{"compound": "La3Re2Si6Mo6C2", "space_group": "Pnma", "method": "ML-r2SCAN", "bulk elastic modulus [GPa]": 176}
{"compound": "RhMgTe", "space_group": "F-43m", "method": "ML-r2SCAN+rVV10", "bulk elastic modulus [GPa]": 105}
{"compound": "C6H6N2O3", "space_group": "P-1", "method": "ML-r2SCAN+rVV10", "bulk elastic modulus [GPa]": 16}
{"compound": "Ta6LiTe6S2", "space_group": "P-3", "method": "ML-r2SCAN+rVV10", "bulk elastic modulus [GPa]": 81}